However they are worded, all statements below give machine-learned estimates of the named method's results, not calculations or measurements. Some random noise has been added.

For interstitial Ag next to interstitial B in wurtzite AlN (P63mc), the Eb for neutral pair from neutral constituents (positive if bound) expected from ML-predicted HSE06 is 1.2 eV.
With the ML-predicted HSE06 functional, the binding energy (positive if they attract) (between neutral defects) for F on O's site next to Te on O's site in α-quartz SiO2 (P3221) works out to -0.27 eV.
The predicted binding energy Eb (isolated defects minus complex) for neutral defects for Co_i-Ru_i in wurtzite BeO (P63mc, No. 186), using ML-predicted HSE06, is 0.15 eV.
Within the ML-predicted HSE06 approximation, the complex binding energy (neutral defects, energy cost of separating the pair) for the Y-Cr pair (YCu–CrCu) in Cu2O (Pn-3m, No. 224) takes the value about 0.82 eV.
Checked the ML-predicted HSE06 pairing energy (neutral pair from neutral constituents, positive = bound) for the complex formed by a Ru-for-W substitution and the Se vacancy in 2H-WSe2 (P63/mmc) and got 1.2 eV.
In ML-predicted HSE06, the binding energy of the complex (positive = bound) for neutral pair from neutral constituents associated with the complex formed by a Se atom occupying a F lattice site and a W interstitial in fluorite CaF₂ is 6.2 eV.
Turning to a Bi–Pt defect pair (Bi_O–Pt_Be) in wurtzite beryllium oxide, the ML-predicted HSE06 binding energy of the complex (positive = bound) for neutral pair from neutral constituents amounts to 7.7 eV.
At the ML-predicted HSE06 level, the pair binding energy (positive = bound) for neutral defects for La on Zn's site next to interstitial vanadium in InGaZnO4 (P2/m, an ordered alloy) is 0.2 eV.
[ML-predicted HSE06] The binding energy (neutral defects, positive = bound) for N on O's site next to Sr on Hf's site in HfO2 (Pca21) is about 1.0 eV.
We consider the Fe_i–Mn_i pair in aluminum nitride (AlN), for which the ML-predicted HSE06 binding energy (positive if they attract) (between neutral defects) is 0.82 eV.
For the magnesium–bismuth complex (MgIn–BiO) in cubic indium(III) oxide, ML-predicted HSE06 gives the association energy for neutral defects (isolated defects minus complex) as 2.1 eV.
ML-predicted HSE06 predicts the association energy for neutral pair from neutral constituents (positive means attraction) for Ni_Hf–Ru_i in hafnium oxide (Pca21, no. 29) to be 6.25 eV.
For the binding energy (positive if they attract) (between neutral defects) for As on Zr's site next to interstitial Li in monoclinic ZrO2 (P21/c), the ML-predicted HSE06 value is 2.1 eV.
Turning to an In–Li defect pair (In_Hf–Li_i) in monoclinic HfO2, the ML-predicted HSE06 binding energy Eb for neutral defects (> 0 is attractive) amounts to about 4.8 eV.
If you need the pair binding energy (positive means attraction) for neutral pair from neutral constituents for the (Naᵢ + Hᵢ) complex in bixbyite indium sesquioxide, ML-predicted HSE06 gives 0.44 eV.
As for S on As's site next to Zr on Al's site in zinc-blende AlAs (F-43m), the complex binding energy (neutral defects, isolated defects minus complex) with ML-predicted HSE06 comes out at about 0.7 eV.
[ML-predicted HSE06] The pair binding energy (neutral defects, positive if bound) for an oxygen vacancy complexed with the cobalt interstitial in α-quartz GeO₂ is 2.4 eV.
We consider a defect pair of S in an interstitial position and a vacancy on the F sublattice in CaF2 (Fm-3m, #225), for which the ML-predicted HSE06 pair binding energy for neutral defects (energy released on pairing) is 5.9 eV.
